Eu(TeO3)F (Pnma), at 300 K by ML-r2SCAN => lattice contribution to thermal conductivity in the isotopically pure limit 1.6 W/(m K)